Estimated by a model fitted to DFT

Calculations on the P_In-Sb_In complex in zinc-blende InP with surrogate HSE06 (remark: shallow levels aren't counted) yield a +2/+1 charge-state transition energy above the VBM of 0.94 eV.
Calculations on the first-neighbour pair formed by Ge substituting for Ga and an extra Be atom between lattice sites in wurtzite GaN with ML-HSE06 (remark: shallow levels aren't counted) yield a transition level above valence band (+3/+1) of 2.68 eV.
Calculations on interstitial Ni and P substituting for Si side by side in 4H-SiC (space group P63mc) with surrogate HSE06 (remark: shallow levels aren't counted) yield a transition level above valence band (+1/0) of 2.35 eV.
With ML-HSE06, we obtain for Te substituting for O in the first coordination shell of one Sr atom in place of a host Hf atom in monoclinic HfO2 (space group P21/c) (remark: shallow levels aren't counted) a 0/-2 thermodynamic level (from VBM) of 2.6 eV.
Calculations on a single Ge atom replacing Ga immediately neighbouring the Ni_i defect in beta-Ga2O3 with ML-estimated HSE06 (remark: shallow levels aren't counted) yield a location of ε(+2/+1) above the valence band edge of 2.77 eV.
Calculations on Sr on the Be sublattice with a single Mg atom replacing Be as its nearest neighbour in wurtzite BeO (space group P63mc) with surrogate HSE06 (remark: shallow levels aren't counted) yield a +2/+1 charge-state transition energy above the VBM of 0.34 eV.
Calculations on Li in place of one Ga atom paired with substitutional Zr on the Ga sublattice in InGaZnO4 (space group P2/m) (an ordered alloy) with estimated HSE06 (remark: shallow levels aren't counted) yield a ε(+1/0) − E_V of 0.38 eV.
With ML-estimated HSE06, we obtain for the first-neighbour pair formed by Y on the Zr sublattice and the Mn-on-Hf substitution in Hf0.5Zr0.5O2 in hafnia's polar orthorhombic form, with Hf and Zr in alternate (001) planes (remark: shallow levels aren't counted) a transition level above valence band (+1/0) of 0.77 eV.